## Li-Pd compound LiPd7 (I4/mmm), (001)-oriented surface
ML-r2SCAN results
energy of adsorption of CO (r²SCAN meta-GGA): -2.2 eV

## gold antimonide AuSb2 (Fm-3m), (110)-oriented surface
ML-RPBE results
DFT (RPBE) adsorption energy for H*: 0.3 eV

## lithium gallium silicide LiGaSi (P4/nmm), (100)-oriented surface
ML-RPBE results
OH adsorption energy (RPBE): -1.0 eV

## Sc-Ti-Al compound ScTi2Al6 (Cmcm), (010)-oriented surface
an ML model of the study of adsorption in HSE06 (starting from r2SCAN's structures) results
Cl adsorption energy (HSE06): -1.7 eV

## Na6Ag2S (Fm-3m), (331) surface
ML-r2SCAN results
ΔE_N* (r2SCAN): 0.8 eV

## iron cobalt silicide Fe2Co5Si (Pbam), (041)-oriented surface
ML-r2SCAN results
ΔE_H* (r2SCAN): -0.8 eV

## AgS2 (Pa-3), (100) surface
an ML model of the study of adsorption in HSE06 (starting from r2SCAN's structures) results
H adsorption energy (HSE06): -0.2 eV

## Cu-Zn-Sn-Mo compound CuZn7Sn8Mo8 (R-3m), (10-14)-oriented surface
ML-RPBE results
DFT (RPBE) adsorption energy for H*: -0.5 eV

## lithium titanium oxide LiTiO2 (Pmmn), (001)-oriented surface
ML-RPBE results
CO adsorption energy (RPBE): -0.5 eV

## barium sulfide Ba3S2 (R-3m), (10-11)-oriented surface
ML-r2SCAN results
energy of adsorption of OH (r²SCAN meta-GGA): -2.5 eV

## Ba2MgAg (Amm2), (011) surface
ML-BEEF-vdW, on RPBE's structures results
BEEF-vdW hydrogen adsorption energy E_ads: -0.5 eV

## bismuth hafnium vanadium oxide BiHfVO6 (P2_12_12), (010)-oriented surface
ML-RPBE results
OH adsorption energy (RPBE): 1.8 eV

## sodium bismuth oxide NaBiO2 (Ibam), (120)-oriented surface
an ML model of the study of adsorption in HSE06+D4 (starting from r2SCAN's structures) results
ΔE_ads of H (HSE06-D4): 0.3 eV

## palladium tin silicide Pd6Sn2Si (P-62m), (11-21)-oriented surface
an ML model of the study of adsorption in HSE06 (starting from r2SCAN's structures) results
H adsorption energy (HSE06): -0.5 eV

## Al12Co15Ag6Pd14 (P-3m1), (10-11) surface
ML-RPBE results
DFT (RPBE) adsorption energy for O*: -0.2 eV

## Sc-Co-Ni compound Sc6Co2Ni (R3m), (11-20)-oriented surface
an ML model of the study of adsorption in HSE06 (starting from r2SCAN's structures) results
H adsorption energy (HSE06): -1.1 eV

## BeAu2SiSe4 (I222), (010) surface
an ML model of the study of adsorption in HSE06+D4 (starting from r2SCAN's structures) results
adsorption energy E_ads of CO calculated using HSE06 with the D4 dispersion correction: -0.5 eV

## CuSn (P63/mmc), (10-10) surface
an ML model of the study of adsorption in HSE06+D4 (starting from r2SCAN's structures) results
adsorption energy E_ads of CO calculated using HSE06 with the D4 dispersion correction: -0.6 eV

## SnCs2As2Se6(10-11) surface (P-3)
ML-RPBE results
CO adsorption energy (RPBE): -0.1 eV

## copper carbide Cu3C (Pmmn), (100)-oriented surface
ML-BEEF-vdW, on RPBE's structures results
BEEF-vdW sulfur adsorption energy E_ads: -1.3 eV

## Ti9Bi2S14 (P42/m), (201) surface
ML-BEEF-vdW, on RPBE's structures results
BEEF-vdW hydrogen adsorption energy E_ads: 0.1 eV

## cesium calcium tin oxide Cs2CaSnO4 (I-4), (100)-oriented surface
an ML model of the study of adsorption in HSE06 (starting from r2SCAN's structures) results
H adsorption energy (HSE06): -0.1 eV

## MoNiIn2AlPr(101) surface (Cmcm)
ML-RPBE results
DFT (RPBE) adsorption energy for O*: -1.4 eV

## Pd(111) surface (Fm-3m)
an ML model of the study of adsorption in HSE06 (starting from r2SCAN+rVV10's structures) results
S adsorption energy (HSE06): -1.7 eV

## tantalum iron germanide Ta4FeGe3 (I4/mcm), (110)-oriented surface
ML-r2SCAN results
energy of adsorption of NH3 (r²SCAN meta-GGA): -1.2 eV

## Ba5Hf4TaN10 (P4/n), (120) surface
an ML model of the study of adsorption in HSE06 (starting from r2SCAN's structures) results
Cl adsorption energy (HSE06): -3.1 eV

## TaRu3 (P63/mmc), (0001) surface
ML-RPBE results
DFT (RPBE) adsorption energy for H*: -0.6 eV

## TaW (Cmmm), (021) surface
ML-RPBE results
DFT (RPBE) adsorption energy for H*: -0.8 eV

## Ni-Cd compound Ni5Cd3 (Cmmm), (221)-oriented surface
ML-r2SCAN results
ΔE_S* (r2SCAN): -2.2 eV

## Nb3GaSi (Pmc21), (110) surface
ML-RPBE results
DFT (RPBE) adsorption energy for S*: -2.7 eV

## La-Y-Cu compound La3YCu2 (Pmc2_1), (120)-oriented surface
ML-RPBE results
DFT (RPBE) adsorption energy for O*: -3.1 eV

## Ba-Au-In compound BaAu5In (I-4m2), (103)-oriented surface
an ML model of the study of adsorption in HSE06+D4 (starting from r2SCAN's structures) results
adsorption energy E_ads of OH calculated using HSE06 with the D4 dispersion correction: -0.5 eV